{"compound": "monolayer Bi2Se3 on AuIn2(111)", "method": "ML-r2SCAN+rVV10", "unrelaxed work of separation [J/m²]": 0.50}
{"compound": "monolayer PbI2 on RhTe2", "method": "ML-r2SCAN+rVV10", "unrelaxed work of separation [J/m²]": 0.21}
{"compound": "SnSe monolayer/Al(110) interface", "method": "ML-r2SCAN+rVV10", "unrelaxed work of separation [J/m²]": 1.04}
{"compound": "antimonene monolayer/Mo(100) interface", "method": "ML-r2SCAN+rVV10", "unrelaxed work of separation [J/m²]": 4.33}
{"compound": "monolayer GaS on Zn(10-10)", "method": "ML-r2SCAN+rVV10", "unrelaxed work of separation [J/m²]": 0.31}
{"compound": "PtS2 monolayer/Al(100) interface", "method": "ML-r2SCAN+rVV10", "unrelaxed work of separation [J/m²]": 0.82}
{"compound": "PtTe2 monolayer/In(101) interface", "method": "ML-r2SCAN+rVV10", "unrelaxed work of separation [J/m²]": 0.57}
{"compound": "monolayer MoSi2N4 on As(01-12)", "method": "ML-r2SCAN+rVV10", "unrelaxed work of separation [J/m²]": 0.32}
{"compound": "monolayer ZrSe2 on Cu3Au(111)", "method": "ML-r2SCAN+rVV10", "unrelaxed work of separation [J/m²]": 0.89}
{"compound": "PbI2 monolayer/Pd(111) interface", "method": "ML-r2SCAN+rVV10", "unrelaxed work of separation [J/m²]": 1.11}
{"compound": "PtTe2 monolayer/Pt3Sn(111) interface", "method": "ML-r2SCAN+rVV10", "unrelaxed work of separation [J/m²]": 1.41}
{"compound": "MoS2 monolayer/Cu3Au(111) interface", "method": "ML-r2SCAN+rVV10", "unrelaxed work of separation [J/m²]": 0.84}
{"compound": "MoSi2N4 monolayer/Sb(01-12) interface", "method": "ML-r2SCAN+rVV10", "unrelaxed work of separation [J/m²]": 0.31}
{"compound": "MoS2 monolayer/Ta2Se interface", "method": "ML-r2SCAN+rVV10", "unrelaxed work of separation [J/m²]": 0.35}
{"compound": "GaTe monolayer/CoSi2(111) interface", "method": "ML-r2SCAN+rVV10", "unrelaxed work of separation [J/m²]": 0.33}
{"compound": "HfSe2 monolayer/CoSi2(111) interface", "method": "ML-r2SCAN+rVV10", "unrelaxed work of separation [J/m²]": 0.53}
{"compound": "HfS2 monolayer/Pb(111) interface", "method": "ML-r2SCAN+rVV10", "unrelaxed work of separation [J/m²]": 0.48}
{"compound": "MoSSe monolayer (S side down)/Y(0001) interface", "method": "ML-r2SCAN+rVV10", "unrelaxed work of separation [J/m²]": 2.52}
{"compound": "MoTe2 monolayer/Pd(100) interface", "method": "ML-r2SCAN+rVV10", "unrelaxed work of separation [J/m²]": 1.71}
{"compound": "MoS2 monolayer/Pt(100) interface", "method": "ML-r2SCAN+rVV10", "unrelaxed work of separation [J/m²]": 1.68}
{"compound": "monolayer SnS on W(111)", "method": "ML-r2SCAN+rVV10", "unrelaxed work of separation [J/m²]": 4.13}
{"compound": "monolayer GaS on Rh(100)", "method": "ML-r2SCAN+rVV10", "unrelaxed work of separation [J/m²]": 1.46}
{"compound": "monolayer PtTe2 on PdBi2", "method": "ML-r2SCAN+rVV10", "unrelaxed work of separation [J/m²]": 0.46}
{"compound": "monolayer MoSSe (Se side down) on Ir(111)", "method": "ML-r2SCAN+rVV10", "unrelaxed work of separation [J/m²]": 1.17}